However they are worded, all statements below give machine-learned estimates of the named method's results, not calculations or measurements. Some random noise has been added.

What does surrogate r2SCAN give for the segregation energy (energy change on moving the dopant from inside the semiconductor to its most stable interface site) of one Pt atom in an interstitial position at the buried interface of HfH2-covered Si(001) (remark: an idealized interface)? -1.96 eV.
The surrogate HSE06 prediction for the neutral-pair binding energy (positive when the pair is more stable than its separate neutral parts) of a complex of substitutional Ni on the Si site and a single Fe interstitial at nearest-neighbour separation in SiGe is 1.8 eV.
System: an overlayer of Cu(111) on Sc-ended aluminium diboride-type ScB2(0001) with B at a coverage of 1/2 ML at the buried interface (remark: this method has passed no lab check, and failed one on pairs that react); functional: surrogate r2SCAN+rVV10; film-substrate work of separation (including relaxation, with the impurity remaining on the surface where it is more stable): 3.9 J/m2.
The entry for interstitial B at the Ge(111) face beneath a layer of PtSi (remark: an idealized interface) records the surrogate r2SCAN segregation energy (best interface site versus semiconductor bulk, negative values favour pile-up) as -2.8 eV.
